Machine-learning estimates, not calculations

[estimated HSE06] monoclinic HfO2, K interstitial with substitutional Zr on the Hf site as its nearest neighbour (remark: shallow levels aren't counted): +1/0 level below the conduction band minimum = 0.44 eV
[estimated HSE06] wurtzite AlN in P63mc, complex of Ga at an Al site and P at a N site (remark: shallow levels aren't counted): ε(+3/+2) measured down from the conduction band edge = 5.35 eV